## amorphous Si0.61Mg0.39O0.64N0.64
ML-r2SCAN+rVV10 results
remark: a learned potential made the glass
density: 2.88 g/cc

## amorphous W52B35Al7N6
ML-r²SCAN results
remark: a learned potential made the glass
density: 14.16 g/cc

## amorphous Te53Sb27Ga20
ML-r2SCAN+rVV10 results
remark: a learned potential made the glass
density: 5.63 g/cc

## amorphous Al2O3-TeO2 (46.2 mol% TeO2, balance Al2O3)
ML-r2SCAN+rVV10 results
remark: a learned potential made the glass
density: 4.15 g/cc

## amorphous Te83Ge10Sb7
ML-r2SCAN+rVV10 results
remark: a learned potential made the glass
density: 5.65 g/cc

## amorphous S70Sb13Te12Se5
ML-r2SCAN+rVV10 results
remark: a learned potential made the glass
density: 3.37 g/cc

## amorphous S49Te43Ga8
ML-r2SCAN+rVV10 results
remark: a learned potential made the glass
density: 4.28 g/cc

## amorphous HfO2-BaO-La2O3 (40.9 mol% BaO and 13.6 mol% La2O3, balance HfO2)
ML-r2SCAN+rVV10 results
remark: a learned potential made the glass
density: 6.85 g/cc

## amorphous ZnO-ZrO2-WO3 (16 mol% ZrO2 and 13 mol% WO3, balance ZnO)
ML-r2SCAN+rVV10 results
remark: a learned potential made the glass
density: 5.94 g/cc

## amorphous Al56Zr36Nb8 oxide
ML-r2SCAN+rVV10 results
remark: a learned potential made the glass
density: 4.32 g/cc

## amorphous La0.79Al0.21O1.5
ML-r2SCAN+rVV10 results
remark: a learned potential made the glass
density: 5.78 g/cc

## amorphous Te76Ta24 oxide
ML-r2SCAN+rVV10 results
remark: a learned potential made the glass
density: 6.05 g/cc

## amorphous Sn80Zn10Ga7Al3 oxide
ML-r2SCAN+rVV10 results
remark: a learned potential made the glass
density: 6.39 g/cc

## W72B28 glass
ML-r²SCAN results
remark: a learned potential made the glass
density: 16.52 g/cc

## amorphous Se53Ge31As16
ML-r2SCAN+rVV10 results
remark: a learned potential made the glass
density: 4.46 g/cc

## amorphous Nb29Te55Se16
ML-r2SCAN+rVV10 results
remark: a learned potential made the glass
density: 5.51 g/cc